ML-r²SCAN+rVV10 with HSE06 band edges predicts that Ag(001) on LaPO4(001) (monazite structure) has an n-type SBH of 3.07 eV.
ML-r²SCAN+rVV10 with HSE06 band edges predicts that Y2SiO5(−111) covered by Li(110) has an n-type SBH of 1.54 eV.
ML-r²SCAN+rVV10 with HSE06 band edges gives SrMoO4(001) covered by Pb(111) an n-type SBH of 0.86 eV.
ML-r²SCAN+rVV10 with HSE06 band edges gives BaWO4(101) covered by V(110) an n-type SBH of 1.13 eV.